About these data: all values are estimated by a machine-learned model of the named method and are neither calculated nor measured. Some random noise has been added.

Using ML-estimated r2SCAN, we find that the bulk-to-interface transfer energy (dopant energy at the best interface site minus that in the semiconductor) for the Fe interstitial placed at the amorphous Ta0.6Si0.4O2.3-on-Si(001) interface (remark: an idealized interface; a learned potential made the glass) is -0.2 eV.
Entry for a single C interstitial at the plane of contact between CaGe and Si(001) (remark: an idealized interface): ML-estimated r2SCAN best-site segregation energy = about -2.02 eV.
The ML-estimated r2SCAN prediction for the interface segregation energy (referenced to the dopant inside the semiconductor, negative if the best interface site attracts it) of an interface between amorphous Mg0.8Al0.2O1.1 and Si(001) containing the Bi_Si substitutional defect (remark: an idealized interface; a learned potential made the glass) is about -0.4 eV.
What does ML-estimated r2SCAN give for the interfacial dopant segregation energy of one As atom in place of a host Ge atom at the interface of Ge(111) with an overlayer of Sc (hcp) (remark: an idealized interface)? about -2.11 eV.
Within the ML-estimated r2SCAN approximation, the minimum segregation energy (interface minus semiconductor interior, at the most favourable site) for Bi substituting for Si at the boundary between Si(110) and a film of SrGe (remark: an idealized interface) takes the value -1.8 eV.
Note on Ga at a site normally held by Si at the interface of HfRh on Si(111) (remark: an idealized interface): dopant segregation energy (positive if the dopant prefers the semiconductor interior to every interface site) with ML-estimated r2SCAN is about -1.0 eV.
Property: dopant segregation energy (best interface site relative to the semiconductor interior, negative if the interface is preferred); system: the Li interstitial at the interface of SiGe(110) with an overlayer of Sc (remark: an idealized interface); ML-estimated r2SCAN value: about -0.91 eV.
This section concerns the Ti interstitial at the interface of Si(111) with an overlayer of ScSi (remark: an idealized interface), whose segregation energy per atom (most stable interface position minus a position inside the semiconductor) in ML-estimated r2SCAN is -1.48 eV.
